Task: estimate the ML-HSE06 + spin-orbit coupling result for the AlAsSb (Sb content 43.75%)/ZnSeTe (Te content 25%) heterojunction grown on MgS0.9375Se0.0625(110) (remark: this method failed a lab check).
Answer: CBM of the second layer relative to the first layer 0.12 eV

Q: What does ML-r2SCAN+rVV10 give for the (110) surface plane of LiNO3 [P4332]?
A: The ionisation energy is 7.29 eV.